Predictions of a model fitted to DFT for possibly hypothetical materials (not first-principles results).

ML-r2SCAN+rVV10 run on Ta/In-doped ZnO glass (14 cation % Ta and 6 cation % In) (remark: a learned potential made the glass) finished: E-modulus = 93 GPa
ML-r2SCAN+rVV10 with HSE06 band edges run on I4/mcm Pt3Ge(211) on Fm-3m PbSe(100) (remark: this method failed a lab check) finished: n-SBH = 0.0 eV
ML-r²SCAN run on CsKIn2Sb8 in Pmn21 (remark: without LO-TO splitting) finished: highest optical phonon frequency at Γ = 191 cm^-1
ML-r²SCAN run on BaNd2Ir2H12Te in P-3m1, (10-12) surface (remark: 4f levels left out) finished: VBM depth below vacuum = 5.2 eV
ML-r²SCAN run on ZnS2O7 in P-1 finished: formation enthalpy = -1.4 eV atom⁻¹
ML-HSE06 with spin–orbit coupling run on Al0.5Ga0.5Sb/ZnTe on GaAs(001) (remark: this method failed a lab check) finished: band offset VBM(Al0.5Ga0.5Sb) − VBM(ZnTe) = 0.7 eV
ML-HSE06 with spin–orbit coupling run on junction between Zn0.3125Mg0.6875S0.625Se0.375 and Ge on a (110) AlAs0.25P0.75 substrate (remark: this method failed a lab check) finished: band offset CBM(Ge) − CBM(Zn0.3125Mg0.6875S0.625Se0.375) = -0.4 eV
ML-r²SCAN run on ordered Ba0.125Sr0.875SiP2 in C2/c finished: α_V/3 at 300 K = 11 10⁻⁶/K
ML-r2SCAN+rVV10 with HSE06 band edges run on monolayer BiOI/Ag(100) interface (remark: this method failed a lab check) finished: n-SBH = -0.6 eV
ML-r²SCAN run on interface between IrZn and amorphous ZrO2 (remark: a learned potential made the glass; this method failed a lab check) finished: effective work function of the metal on the dielectric = 4.1 eV
ML-r²SCAN run on Ta4CN3 in P63/mmc, (10-14) facet finished: E_surf = 3.0 J/m^2
ML-HSE06 with spin–orbit coupling run on junction between MgS0.875Te0.125 and In0.4375Al0.3125Ga0.25P on a (001) GaAs substrate (remark: this method failed a lab check) finished: band offset CBM(In0.4375Al0.3125Ga0.25P) − CBM(MgS0.875Te0.125) = -0.2 eV
ML-r2SCAN+rVV10 with HSE06 band edges run on monolayer ZrS2/RuO2(110) interface (remark: this method failed a lab check) finished: n-SBH = 0.6 eV
ML-GGA-PBEsol run on ordered Pr3YSb1.5As0.5P2 in R-3m finished: compression modulus = 73 GPa
ML-HSE run on PbPt2S3 in P-3m1 finished: predicted bandgap = 0.6 eV
ML-r²SCAN run on TaTi2InZn2O10 in Pbcm finished: compression modulus = 167 GPa
ML-r2SCAN+rVV10 run on Sr4ONH2 in R-3m finished: predicted bandgap = 0.0 eV
ML-r²SCAN run on a-SiO2/a-HfO2 (oxide layer: 75% Na + 25% Sr) (remark: a learned potential made the glass; this method failed a lab check; the HfO2 is largely crystalline) finished: ΔVt = -1.53 V
ML-r²SCAN run on Ba5B4TeO14 in P4/mnc (remark: without LO-TO splitting) finished: highest optical phonon frequency at Γ = 1411 cm^-1
ML-r²SCAN run on OsRe2WC2 in P3m1 finished: predicted bandgap = 0.0 eV
ML-r²SCAN run on V4Si in R-3 finished: Drude plasma energy ħΩ_p = 2.4 eV
ML-r²SCAN run on CsHf4O7N in C2/c finished: compression modulus = 64 GPa
ML-r²SCAN run on Cu6Rh4Ba in P-6m2 finished: G-modulus = 49 GPa
ML-r2SCAN+rVV10 run on SrF2(110) (fluorite type)–CuZn(110) interface (remark: this method failed a lab check) finished: interface separation energy = 0.4 J/m^2
ML-r²SCAN run on GeAsN3 in Cc finished: compression modulus = 84 GPa
ML-r2SCAN+rVV10 run on B-Si-O glass (cation ratio B:Si = 56:44) (remark: a learned potential made the glass) finished: E-modulus = 36 GPa
ML-r2SCAN+rVV10 run on C10H16N6O4Se in P-1 finished: m_e* = 8 m_0
ML-HSE run on CaLa2F8 in C2/m finished: predicted bandgap = 9.2 eV
ML-HSE run on ordered InAs0.875P0.125 in F-43m, C on the As site (CAs) (remark: further charges may be stable) finished: transition level ε(0/-1) measured from the VBM = 0.0 eV
ML-r2SCAN+rVV10 run on germanium-arsenic-selenium glass (41 at.% Ge, 24 at.% As and 35 at.% Se) (remark: a learned potential made the glass) finished: E-modulus = 34 GPa
ML-HSEsol run on Al3BaAs3S in Pmn21 (remark: without LO-TO splitting) finished: highest optical phonon frequency at Γ = 458 cm^-1
ML-r²SCAN run on Ti2MnRuAs2 in P21/m finished: compression modulus = 147 GPa